According to ML-r²SCAN+rVV10, a film of cubic Cs2GeF6(111) on tetragonal TiAlN2(001) [rock salt (100)] (remark: this method failed a lab check) has an interfacial work of separation of 0.93 J m-2.